Rough figures, taken from calculations and perturbed at random.

The table lists the approximate r²SCAN binding energy between a solute atom and a vacancy (positive if favourable) for Zn migration by the vacancy mechanism in Ru (P63/mmc, hcp, on Ru's site, paired with a vacancy of Ru) as 0.27 eV.
Within the approximate r2SCAN+rVV10 approximation, the work of separation (WoS) for Cu(111) on V-ended SrVO3(001) (cubic perovskite structure) takes the value 1.63 J m⁻².
[approximate HSE06] The transition level ε(−/3+) measured from the VBM for the C_O–Cl_O pair in monoclinic ZrO₂ (remark: a level of C_O–Cl_O may be missing) is 3.10 eV.
The approximate HSE06 energy of segregation to the interface from within GaAs for the fluorine interstitial at the interface between Al₀.₂₅Ga₀.₇₅As and the GaAs(001) substrate (1.56×10¹⁴ per cm²) is -0.64 eV.
Approximate HSE06 puts the E_bind (positive = bound) for neutral pair from neutral constituents for Zn on Ga's site next to Zn on Ga's site in zinc-blende GaP (F-43m) at about 0.10 eV.
